Wherever a method is named below, the value is a machine-learned estimate of what it would give, not a calculation or measurement. Some random noise has been added.

Applied to the first-neighbour pair formed by Ta on the Ge sublattice and the Zn-on-Ge substitution in SiGe, ordered as zinc blende (the real alloy is random), surrogate HSE06 gives the binding energy (cost of moving the two defects far apart, all species neutral) as 1.2 eV.
The interfacial work of separation (both surfaces relaxed, impurity retained by the one that binds it more strongly) obtained with surrogate r2SCAN for Ni(001) in contact with TiN(001) (rock salt structure) across an interface containing a sheet density of 3.7e14 N atoms per cm² (remark: not checked against measurements) is 1.5 J/m².
Evaluating the energy of segregation (dopant at the optimal interface site minus dopant in the semiconductor) for one Ta atom in an interstitial position at the interface between amorphous Al2O3 and Si3Ge(001) (remark: an idealized interface; a learned potential made the glass) with surrogate r2SCAN gives -1.61 eV.
The surrogate r2SCAN segregation energy (minimum dopant energy over interface sites minus its energy within the semiconductor) for one Zn atom in an interstitial position at the interface between Hf3Si2 (U3Si2 type) and Si(111) (remark: an idealized interface) is about -2.09 eV.
Within the surrogate r2SCAN approximation, the segregation energy (final minus initial energy as the dopant leaves the semiconductor interior for the best interface site) for the N_i defect at the boundary between Si(110) and a film of ZrVSi (remark: an idealized interface) takes the value about -2.4 eV.
